calcium carbodiimide (01-18) surface [R-3m]
functional: ML-DFT (r2SCAN)
mean in-plane tensile surface stress: -0.22 N/m

Lu2Ni3B6 (110) surface [Cmmm]
functional: ML-DFT (r2SCAN)
mean in-plane tensile surface stress: 1.09 N/m

Zr3Si [P63/mmc], (10-11) surface
functional: ML-DFT (r2SCAN)
mean in-plane tensile surface stress: 1.95 N/m

CaMg2F6 (0001) surface [P-31m]
functional: ML-DFT (r2SCAN)
mean in-plane tensile surface stress: -0.80 N/m

Hf2Ti2N3 (001) surface [C2/m]
functional: ML-DFT (r2SCAN)
mean in-plane tensile surface stress: 1.85 N/m

ZnGe (01-12) surface [R-3m]
functional: ML-DFT (r2SCAN)
mean in-plane tensile surface stress: 0.57 N/m

BaNi2Si (011) surface [Pmmn]
functional: ML-DFT (r2SCAN)
mean in-plane tensile surface stress: 1.06 N/m

holmium orthoferrite (HoFeO3), (100)-oriented surface
functional: ML-r²SCAN+U
mean in-plane tensile surface stress: 0.96 N/m

SrNi2Ge2 [I4/mmm], (103) surface
functional: ML-DFT (r2SCAN)
mean in-plane tensile surface stress: 0.29 N/m

PdSn3 (110) surface [Cmce]
functional: ML-DFT (r2SCAN)
mean in-plane tensile surface stress: 0.21 N/m

Al2Cu3Sb3TeS8 (112) surface [Imma]
functional: ML-DFT (r2SCAN)
mean in-plane tensile surface stress: 0.18 N/m

CuGeS (001) surface [Pnma]
functional: ML-DFT (r2SCAN)
mean in-plane tensile surface stress: 0.50 N/m